# Predictions of a model fitted to DFT for real and hypothetical materials

Compound	Space group	Method	Remark	Estimated Eg [eV]
Cu10YSr	Pmmm, no. 47	ML-DFT (r2SCAN)	-	0.00
ZrHf4Sc3N8	R-3m, no. 166	ML-DFT (r2SCAN)	-	0.00
PtGa3Mn2ErSr	Pnma, no. 62	ML-DFT (r2SCAN)	4f levels left out	0.00
IrCdRbCl6	P312, no. 149	ML-r2SCAN+rVV10	-	2.63